Machine-learning estimates, not calculations

{"compound": "alpha-quartz silicon dioxide", "system": "As–B complex (AsO–BSi)", "method": "estimated HSE06", "binding energy (positive if they attract) (Fermi level at the conduction band's bottom) [eV]": -0.73}
{"compound": "monoclinic hafnia", "system": "C–Se complex (CHf–SeO)", "method": "estimated HSE06", "remark": "shallow levels aren't counted", "transition level below conduction band (-2/-4) [eV]": 0.65}
{"compound": "4H-silicon carbide", "system": "Bi_i migration, singly positive", "method": "ML-r2SCAN", "migration barrier [eV]": 2.61}
{"compound": "rhombohedral yttrium oxyfluoride", "system": "Cr_i migration, doubly positive", "method": "ML-estimated r2SCAN", "migration barrier [eV]": 2.06}
{"compound": "ordered Hf0.5Zr0.5O2", "space_group": "Pc, no. 7", "system": "Ca–P complex (CaZr–PO), ordered arrangement of the alloy atoms", "method": "ML-estimated HSE06", "binding energy (positive if they attract) (Ca_Zr(-2) + P_O(+1) → Ca_Zr–P_O(-1)) [eV]": 0.69}
{"compound": "monoclinic zirconium dioxide", "space_group": "P2_1/c, no. 14", "system": "Ga–Ta complex (GaO–TaZr)", "method": "ML-HSE06", "remark": "shallow levels aren't counted", "transition level above valence band (0/-1) [eV]": 3.78}
{"compound": "Al2O3", "space_group": "R-3c", "system": "Ru migration by the interstitial mechanism, corundum, charge 0", "method": "ML-predicted HSE06", "migration barrier [eV]": 2.11}
{"compound": "fcc copper", "system": "V_Cu-mediated S_Cu diffusion", "method": "ML-estimated r2SCAN", "migration barrier [eV]": 0.71}
{"compound": "bixbyite In2O3", "space_group": "Ia-3", "system": "Hf on In's site next to Sr on In's site", "method": "surrogate HSE06", "binding energy (positive if they attract) (Fermi level at the conduction band's bottom) [eV]": 0.53}
{"compound": "β-gallium(III) oxide", "space_group": "C2/m, no. 12", "system": "C–H complex (C_Ga–H_i)", "method": "ML-predicted HSE06", "binding energy (positive if they attract) (C_Ga(+1) + H_i(+1) + 2 e⁻ → C_Ga–H_i(0)) [eV]": 1.85}
{"compound": "zinc-blende GaP", "space_group": "F-43m", "system": "Mg on Ga's site next to W on Ga's site", "method": "ML-estimated HSE06", "binding energy (positive if they attract) (between neutral defects) [eV]": 1.87}
{"compound": "wurtzite zinc(II) oxide", "space_group": "P6_3mc, no. 186", "system": "N–Cl complex (N_O–Cl_i)", "method": "ML-HSE06", "remark": "shallow levels aren't counted", "transition level above valence band (+4/+3) [eV]": 0.04}